Formula  Functional  Remark  Barrier height for holes going from the first layer to the second layer [eV]
BaSnxTi1−xO3 (x = 0.5)–PbZrxGe1−xO3 (x = 0.25) heterointerface grown on Ba0.5Sr0.5TiO3(001)  an ML model of a dielectric-dependent hybrid+SOC  this method failed a lab check  -1.09